Estimated by a model fitted to DFT

## diamond-cubic Ge (Fd-3m), S replacing a Ge atom paired with a Zn_Ge substitution
surrogate HSE06 results
binding energy for all-neutral constituents: 2.47 eV

## corundum (Al2O3), N_i interstitial beside Zr replacing an Al atom
ML-predicted HSE06 results
binding energy (positive if they attract) (between neutral defects): 3.99 eV